Machine-learning estimates, not calculations

We ran ML-predicted r2SCAN+rVV10 on tetragonal BaCu$_2$O$_2$(100) covered by delafossite PtCoO$_2$(0001) (remark: this method failed a lab check: work of separation) and found that its interface separation energy is 2.49 J/m². We ran ML-predicted r2SCAN+rVV10 on cubic TiNiSn(100) covered by cubic CoAl$_2$O$_4$(100) and found that its interface separation energy is 2.59 J/m². We ran ML-predicted r2SCAN+rVV10 on TiO$_2$(110) (P4$_2$/mnm) covered by orthorhombic NiGe(101) (remark: this method failed a lab check: work of separation) and found that its interface separation energy is 1.05 J/m². When cubic YMg(110) covered by fcc Cu(100) is calculated with ML-predicted r2SCAN+rVV10, the interface separation energy is 2.71 J/m². We ran ML-predicted r2SCAN+rVV10 on double perovskite Ca$_3$WO$_6$(10$\bar{1}$) covered by tetragonal BaSrTi$_2$O$_6$(100) [perovskite (110)] and found that its interface separation energy is 1.61 J/m². We ran ML-predicted r2SCAN+rVV10 on orthorhombic Sr$_3$Sn$_2$O$_7$(100) covered by body-centered cubic Li(111) (remark: this method failed a lab check: work of separation) and found that its interface separation energy is 1.14 J/m². When cubic Laves phase ScNi$_2$(110) covered by CrSi2-type NbGe$_2$(10$\bar{1}$0) is calculated with ML-predicted r2SCAN+rVV10, the interface separation energy is 4.15 J/m². When trigonal Co$_2$AlSi$_2$(0001) covered by face-centered cubic Rh(111) is calculated with ML-predicted r2SCAN+rVV10, the interface separation energy is 4.58 J/m². When cubic NaCl(110) covered by B2 SmRh(110) is calculated with ML-predicted r2SCAN+rVV10 (remark: this method failed a lab check: work of separation), the interface separation energy is 0.65 J/m². We ran ML-predicted r2SCAN+rVV10 on α-Ta(100) covered by L12 NbRh$_3$(110) and found that its interface separation energy is 5.4 J/m². We ran ML-predicted r2SCAN+rVV10 on C11b TaNi$_2$(001) covered by hexagonal MoC(10$\bar{1}$1) and found that its interface separation energy is 4.32 J/m². When P42/mnm IrO2(110) on P4132 Ta3Al2C(100) is calculated with ML-predicted r2SCAN+rVV10, the interface separation energy is 4.35 J/m².